Machine-learning estimates, not calculations

Fm-3m NdS(100) on P4/mmm TiAl(110) by estimated r²SCAN+rVV10 → work of separation 1.92 J/m²
A15 Nb3Te(100) on a tetragonal SmSF(001) substrate by estimated r²SCAN+rVV10 (remark: this method failed a lab check: work of separation) → work of separation 2.05 J/m²
orthorhombic Ni2Si(100) on a tetragonal NbTe4(110) substrate by estimated r²SCAN+rVV10 → work of separation 1.74 J/m²
rhombohedral NdAlO3(01-12) on an orthorhombic CdP2(100) substrate by estimated r²SCAN+rVV10 → work of separation 1.32 J/m²
Imm2 Cu2GeTe3(010) on Fd-3m YNi2(110) by estimated r²SCAN+rVV10 → work of separation 2.47 J/m²
Pm-3m LaSn3(100) on Cmcm SrSn(001) by estimated r²SCAN+rVV10 → work of separation 1.19 J/m²
Ga(010)/diamond-structured C(111) by estimated r²SCAN+rVV10 (remark: this method failed its lab check) → work of separation 1.09 J/m²
cubic CoO(100) on a tetragonal CaHCl(001) substrate by estimated r²SCAN+rVV10 → work of separation 0.42 J/m²
cubic Fe3O4(100) on a cubic NaBr(100) substrate by estimated r²SCAN+rVV10 (remark: this method failed a lab check: work of separation) → work of separation 0.57 J/m²
orthorhombic Ta5B6(010) on a monoclinic Ga2S3(010) substrate by estimated r²SCAN+rVV10 (remark: this method failed a lab check: work of separation) → work of separation 1.31 J/m²
face-centered cubic Ag(100) on a rock-salt ThGe(100) substrate by estimated r²SCAN+rVV10 → work of separation 1.83 J/m²
P63/mmc Nb2GaC(0001) on P63/mmc Li3P(0001) by estimated r²SCAN+rVV10 (remark: this method failed a lab check: work of separation) → work of separation 1.64 J/m²
cubic ZrB12(111) on a tetragonal CoSn2(110) substrate by estimated r²SCAN+rVV10 → work of separation 2.9 J/m²
orthorhombic Ge2ON2(110) on a tetragonal WO3(001) substrate by estimated r²SCAN+rVV10 → work of separation 0.8 J/m²
monoclinic TaSe3(10-1) on a rhombohedral RbLuS2(0001) substrate by estimated r²SCAN+rVV10 (remark: this method failed a lab check: work of separation) → work of separation 0.32 J/m²
B2 LiTl(110) on a tetragonal AlGaAs2(112) [zincblende (110)] substrate by estimated r²SCAN+rVV10 (remark: this method failed a lab check: work of separation) → work of separation 0.95 J/m²
hexagonal Ru(0001) on a tetragonal Ta2B(101) substrate by estimated r²SCAN+rVV10 → work of separation 5.36 J/m²
orthorhombic Sb2S3(101) on an orthorhombic Au2O3(110) substrate by estimated r²SCAN+rVV10 → work of separation 1.92 J/m²
α-Ti3SiC2(0001) on a cubic Ge(111) substrate by estimated r²SCAN+rVV10 (remark: this method failed a lab check: work of separation) → work of separation 3.37 J/m²
cubic TiIr3(110) on a tetragonal ZrS(001) substrate by estimated r²SCAN+rVV10 → work of separation 2.57 J/m²
rutile-type RuO2(100) on an orthorhombic Sc2Se3(001) substrate by estimated r²SCAN+rVV10 (remark: this method failed a lab check: work of separation) → work of separation 0.94 J/m²
face-centered cubic Au(110) on an orthorhombic CsS(101) substrate by estimated r²SCAN+rVV10 (remark: this method failed a lab check: work of separation) → work of separation 0.64 J/m²
cubic TiRu(110) on a face-centered cubic Rh(110) substrate by estimated r²SCAN+rVV10 → work of separation 5.1 J/m²
Pca21 ZrO2(100) on R-3m BaSiF6(10-10) by estimated r²SCAN+rVV10 → work of separation 0.76 J/m²
L21 Co2MnGe(111) on a tetragonal AgGaSe2(101) substrate by estimated r²SCAN+rVV10 (remark: this method failed a lab check: work of separation) → work of separation 2.05 J/m²
orthorhombic ZrPtGe(001) on a cubic V3Sn(111) substrate by estimated r²SCAN+rVV10 → work of separation 4.19 J/m²
tetragonal TiAl3(001) on a cubic InP(100) substrate by estimated r²SCAN+rVV10 (remark: this method failed a lab check: work of separation) → work of separation 2.81 J/m²
hexagonal Cd(0001) on a bct In(101) substrate by estimated r²SCAN+rVV10 → work of separation 0.88 J/m²
hexagonal Ti2AlC(0001) on a cubic PdCu3(111) substrate by estimated r²SCAN+rVV10 → work of separation 4.43 J/m²
Pd(001)/Ta-terminated Ta2B(001) by estimated r²SCAN+rVV10 (remark: this method has passed no lab check, and failed one on pairs that react) → work of separation 5.52 J/m²
bct In(101) on a tetragonal Sn(100) substrate by estimated r²SCAN+rVV10 → work of separation 1.04 J/m²
P63/mmc Ti(0001) on P-3m1 MgAl2C2(0001) by estimated r²SCAN+rVV10 (remark: this method failed a lab check: work of separation) → work of separation 2.62 J/m²